Machine-learning estimates, not calculations

Within ML-estimated r2SCAN, Ti_Mg bound to a nearest-neighbour Mg vacancy with charge -2 in MgO (rock-salt) is found to have a migration barrier of 2.52 eV. A complex of K in place of one In atom and Ta replacing a Ga atom in InGaZnO4 [P2/m] (an ordered alloy) was studied in ML-predicted HSE06, where its binding energy (positive if they attract) (Fermi level at the conduction band's bottom) equals 1.25 eV.